Machine-learning estimates, not calculations

cubic diamond (carbon), pair made of the potassium interstitial and the vanadium interstitial by ML-predicted hybrid DFT (HSE06) (remark: shallow levels aren't counted) -> (3+/2+) triple donor level above the valence band 1.06 eV